Estimates from a network trained on simulations (not simulated directly):

compound, space group, system, theory, remark, result
"melt-quenched amorphous Ge-S-Se-Ga (30 at.% S, 22 at.% Se and 4 at.% Ga, balance Ge)", -, -, an ML model of a learned potential, -, mass per unit volume 4.03 g cm⁻³
TlInTe2Pd2O12, No. 160, -, ML-r2SCAN meta-GGA, without LO-TO splitting, highest Γ-point phonon frequency 754 cm⁻¹
"gallium phosphide/In0.3125Ga0.6875P, pseudomorphic on Al0.625Ga0.375P(110)", -, -, ML-HSE06 + SOC, this method failed a lab check, Ev(GaP) - Ev(In0.3125Ga0.6875P) -0.20 eV
melt-quenched amorphous hafnium tantalum zirconium titanium oxide (Hf0.34Ta0.3Zr0.22Ti0.14O2.15), -, -, ML-r2SCAN+rVV10, a learned potential made the glass, modulus of elasticity 123 GPa
amorphous Nb38Al32Ta30 oxide, -, -, ML-r2SCAN meta-GGA, a learned potential made the glass, static relative permittivity εr 15.1
Na29Sr2O(CN2)15(NH2), No. 8, -, ML-r2SCAN meta-GGA, -, estimated Eg 3.57 eV
Zn4Cd7GeSe12, P63mc, -, ML-GW (G0W0 from r2SCAN), -, estimated Eg 1.47 eV
amorphous SiO2/HfO2 gate stack with 75% Eu–25% B oxide dipole layer, -, -, ML-r2SCAN meta-GGA, a learned potential made the glass; this method failed a lab check; the HfO2 is largely crystalline, threshold voltage shift -0.380 V
AgIn2AsTe2, I-4m2, "neutral Te vacancy, Te-rich", ML-r2SCAN+rVV10, -, ΔEf 2.11 eV
Ti-doped Cu at 700 K, -, -, ML-r2SCAN meta-GGA, -, ΔG_seg at grain boundaries -0.43 eV
bilayer PdTeS, -, -, ML-r2SCAN+rVV10, this method failed a lab check, work of separation 0.546 J/m^2
RbMgAgCl6, No. 5, -, ML-r2SCAN+U+rVV10, -, formation energy from the elements -1.40 eV per atom